ML-r2SCAN+SOC gives SrHf2CdS3O3 (P3) a spin-orbit-induced spin splitting in the conduction band of 0.1 meV.